A fitted model's guesses (not calculations)

Calculations on a trinickel boride contact to gallium nitride (000-1) with ML-r2SCAN with HSE06 band edges (remark: this method failed a lab check) yield an n-type Schottky barrier of 0.7 eV. With ML-r2SCAN with HSE06 band edges, we obtain for ZrNi2Ga on AlAs(001) (remark: this method failed a lab check) an n-type Schottky barrier of 0.7 eV. With ML-r2SCAN with HSE06 band edges, we obtain for a ZrNi contact to c-BN(001) (remark: this method failed a lab check) an n-type Schottky barrier of 3.4 eV. Calculations on Sc2Pt on BeTe(001) with ML-r2SCAN with HSE06 band edges (remark: this method failed a lab check) yield an n-type Schottky barrier of 1.4 eV. Calculations on a VPt contact to zinc oxide (000-1) with ML-r2SCAN with HSE06 band edges (remark: this method failed a lab check) yield an n-type Schottky barrier of 0.3 eV. With ML-r2SCAN with HSE06 band edges, we obtain for a cobalt distannide contact to N-terminated diamond(100) (remark: this method failed a lab check) an n-type Schottky barrier of 3.3 eV. With ML-r2SCAN with HSE06 band edges, we obtain for a vanadium aluminum carbide contact to β-Ga2O3(010) (remark: this method failed a lab check) an n-type Schottky barrier of 0.2 eV. With ML-r2SCAN with HSE06 band edges, we obtain for a niobium-germanium contact to gallium phosphide (100) (remark: this method failed a lab check) an n-type Schottky barrier of 1.1 eV. Calculations on a MgY contact to gallium arsenide (100) with ML-r2SCAN with HSE06 band edges (remark: this method failed a lab check) yield an n-type Schottky barrier of 0.3 eV. With ML-r2SCAN with HSE06 band edges, we obtain for a Pt3In contact to SiGe(100) (remark: this method failed a lab check) an n-type Schottky barrier of 0.8 eV. With ML-r2SCAN with HSE06 band edges, we obtain for AuAl2 on SiGe(110) (remark: this method failed a lab check) an n-type Schottky barrier of 0.8 eV. Calculations on a nickel antimonide contact to 6H-SiC(000-1) with ML-r2SCAN with HSE06 band edges (remark: this method failed a lab check) yield an n-type Schottky barrier of 1.3 eV. With ML-r2SCAN with HSE06 band edges, we obtain for Hf5Sn3 on GaN(000-1) (remark: this method failed a lab check) an n-type Schottky barrier of 0.9 eV. Calculations on a TiNi3 contact to diamond(111) with ML-r2SCAN with HSE06 band edges (remark: this method failed a lab check) yield an n-type Schottky barrier of 4.3 eV. With ML-r2SCAN with HSE06 band edges, we obtain for NbCr2 on H-terminated diamond(111) (remark: this method failed a lab check) an n-type Schottky barrier of 4.1 eV. With ML-r2SCAN with HSE06 band edges, we obtain for a HfZn2 contact to silicon(110) (remark: this method failed a lab check) an n-type Schottky barrier of 0.4 eV. Calculations on a Mg2Y contact to indium phosphide (110) with ML-r2SCAN with HSE06 band edges (remark: this method failed a lab check) yield an n-type Schottky barrier of 0.1 eV. Calculations on a Nb3Pt contact to 6H-SiC(0001) with ML-r2SCAN with HSE06 band edges (remark: this method failed a lab check) yield an n-type Schottky barrier of 0.7 eV. Calculations on a Mg2Er contact to germanium(100) with ML-r2SCAN with HSE06 band edges (remark: this method failed a lab check; 4f levels left out) yield an n-type Schottky barrier of 0.3 eV. Calculations on a scandium antimonide contact to gallium nitride (0001) with ML-r2SCAN with HSE06 band edges (remark: this method failed a lab check) yield an n-type Schottky barrier of 0.8 eV. With ML-r2SCAN with HSE06 band edges, we obtain for an AuGa contact to O-terminated diamond(111) (remark: this method failed a lab check) an n-type Schottky barrier of 4.2 eV. With ML-r2SCAN with HSE06 band edges, we obtain for a ZrIr2 contact to gallium nitride (10-10) (remark: this method failed a lab check) an n-type Schottky barrier of 1.1 eV. With ML-r2SCAN with HSE06 band edges, we obtain for TiOs on SiGe(110) (remark: this method failed a lab check) an n-type Schottky barrier of 0.5 eV. With ML-r2SCAN with HSE06 band edges, we obtain for LaSi on 6H-SiC(0001) (remark: this method failed a lab check) an n-type Schottky barrier of 0.8 eV. With ML-r2SCAN with HSE06 band edges, we obtain for a HfPt3 contact to InGaAs2(001) (remark: this method failed a lab check) an n-type Schottky barrier of 0.0 eV. Calculations on a molybdenum monoboride contact to InGaAs2(110) with ML-r2SCAN with HSE06 band edges (remark: this method failed a lab check) yield an n-type Schottky barrier of -0.2 eV. Calculations on ScNiSi on β-Ga2O3(001) with ML-r2SCAN with HSE06 band edges (remark: this method failed a lab check) yield an n-type Schottky barrier of 0.0 eV. Calculations on ScRu on GaN(000-1) with ML-r2SCAN with HSE06 band edges (remark: this method failed a lab check) yield an n-type Schottky barrier of 0.7 eV. Calculations on a titanium aluminide contact to aluminum nitride (000-1) with ML-r2SCAN with HSE06 band edges (remark: this method failed a lab check) yield an n-type Schottky barrier of 1.2 eV. Calculations on TiRe on Si(111), with segregated In with ML-r2SCAN with HSE06 band edges (remark: this method failed a lab check) yield an n-type Schottky barrier of 0.4 eV. With ML-r2SCAN with HSE06 band edges, we obtain for a TaIr contact to boron arsenide (001) (remark: this method failed a lab check) an n-type Schottky barrier of 1.2 eV. With ML-r2SCAN with HSE06 band edges, we obtain for a MoIr3 contact to germanium(111) (remark: this method failed a lab check) an n-type Schottky barrier of 0.6 eV.